# Estimates from a network trained on simulations for possibly hypothetical materials (not simulated directly)

Ga5AgSe8 in P-42m, tetragonal
functional: ML-r²SCAN
wavenumber ν̃ of the most intense IR line: 224 cm-1